A fitted model's guesses for known or invented materials (not calculations)

Compound; Space group; System; Theory; Remark; Result
BaSnO3–SrZr0.5Ge0.5O3 heterointerface (substrate: LaYO3(001)); -; -; an ML model of a dielectric-dependent hybrid+SOC; this method failed a lab check; hole barrier from BaSnO3 into SrZr0.5Ge0.5O3 -0.16 eV
Ca6Zn4Sn10As5P15; Pna21; -; ML-r²SCAN+rVV10; -; predicted band-gap energy 0.84 eV
two-layer SnBi2Te4 slab; -; -; ML-r²SCAN+rVV10; this method failed a lab check; reversible work of separation per unit interface area 0.310 J m⁻²
CaTb2Al2S6(0 1 2) surface; Pm, no. 6; from the bulk band edges; ML-HSE06; 4f levels left out; ionization potential (IP) 4.62 eV